Surrogate-model predictions

Formula	Theory	Remark	Work of separation W_sep [J m-2]
Pt(001) on Bi2O3(010) (bismite structure)	ML-r2SCAN+rVV10	this method failed a lab check: a work of adhesion's change between two substrates	1.18
cubic LaSe(100) on SiO2(001) [I-42d]	ML-r2SCAN+rVV10	this method failed a lab check: work of separation	1.83
cubic VN(100) on orthorhombic SrSn(111)	ML-r2SCAN+rVV10	-	0.96
tetragonal Ta5Si3(110) on bcc Ta(100)	ML-r2SCAN+rVV10	-	4.56
Ga(010)/PdCoO2(01−12) (delafossite type) stack	ML-r2SCAN+rVV10	this method has passed no lab check, and failed one on pairs that react	2.19
tetragonal Ba2ZrO4(001) on rhombohedral Sr2NI(0001)	ML-r2SCAN+rVV10	-	0.21
C2/m CoGe(110) on Pna21 CdP2(110)	ML-r2SCAN+rVV10	this method failed a lab check: work of separation	1.61
rhombohedral Ni3Se2(10-11) on monoclinic BiSe2(100)	ML-r2SCAN+rVV10	this method failed a lab check: work of separation	0.98
cubic TaC(100) on delafossite PtCoO2(11-20)	ML-r2SCAN+rVV10	-	2.21
hexagonal PtSb(10-11) on orthorhombic CrB(010)	ML-r2SCAN+rVV10	-	3.18
B2 YAg(100) on δ-Ni2Si(100)	ML-r2SCAN+rVV10	-	4.23
cubic Cu3Au(111) on hexagonal PbI2(0001)	ML-r2SCAN+rVV10	this method failed a lab check: work of separation	0.43
trigonal TiTe2(0001) on orthorhombic Ag2GeS3(110)	ML-r2SCAN+rVV10	this method failed a lab check: work of separation	0.22
Cmcm Hf3AlN(010) on I-4 BAsO4(100)	ML-r2SCAN+rVV10	this method failed a lab check: work of separation	3.97
bcc Mo(110) on tetragonal Co2B(211)	ML-r2SCAN+rVV10	-	5.11
I4/mmm WSi2(001) on C2/m TaTe2(20-1)	ML-r2SCAN+rVV10	-	0.94